| Formula | Space group | Case | Functional | Remark | Result |
|---|---|---|---|---|---|
| amorphous (Al<sub>2</sub>O<sub>3</sub>)<sub>0.626</sub>(GeO<sub>2</sub>)<sub>0.261</sub>(La<sub>2</sub>O<sub>3</sub>)<sub>0.113</sub> | - | - | ML-HSE | a learned potential made the glass | estimated gap with tail states 5.18 eV |
| InSbSe | Pm | H interstitial defect (H<sub>i</sub>), at the chemical potential limit most favorable to the defect | ML-r2SCAN+rVV10 with HSE06 band edges | further charges may be stable | E<sub>form</sub> (E<sub>F</sub> at midgap) 1.55 eV |
| CrMoVW | F-43m | (211) facet | ML-r²SCAN | - | WF 4.03 eV |
| ordered Hg<sub>0.5</sub>Cd<sub>0.5</sub>Te<sub>0.5</sub>Se<sub>0.5</sub> | R3m | C at the Cd position (CCd) | ML-HSE | further charges may be stable | ε(0/-1) − E<sub>v</sub> 0.54 eV |